Surrogate-model predictions

{"formula": "P6_222 TaGe2(10-11) grown on Pnma LaBO3(100)", "xc": "ML-r²SCAN+rVV10", "remark": "this method failed a lab check: work of separation", "work of separation (WoS) [J m-2]": 1.2}
{"formula": "P6_3/mmc Pt2Si3(0001) grown on Fm-3m Pb(110)", "xc": "ML-r²SCAN+rVV10", "work of separation (WoS) [J m-2]": 1.6}
{"formula": "Pb(111)/Mo-terminated Mo3Si(001) interface", "xc": "ML-r²SCAN+rVV10", "remark": "this method has passed no lab check, and failed one on pairs that react", "interfacial cleavage energy [J m-2]": 2.1}
{"formula": "Fm-3m YB12(111) grown on P3_121 IrGe4(0001)", "xc": "ML-r²SCAN+rVV10", "work of separation (WoS) [J m-2]": 3}
{"formula": "Pbam Ca2SnO4(010) grown on R-3m Al4C3(0001)", "xc": "ML-r²SCAN+rVV10", "work of separation (WoS) [J m-2]": 2}
{"formula": "Pca2_1 HfO2(100) grown on P-42_1m AgYTe2(001)", "xc": "ML-r²SCAN+rVV10", "work of separation (WoS) [J m-2]": 0.8}
{"formula": "I4/mcm V5Si3(110) grown on P6/mmm CoSn(0001)", "xc": "ML-r²SCAN+rVV10", "work of separation (WoS) [J m-2]": 4.7}
{"formula": "Pnma BaCu2S2(101) on Pnma PbBr2(001)", "xc": "ML-r²SCAN+rVV10", "work of separation (WoS) [J m-2]": 0.5}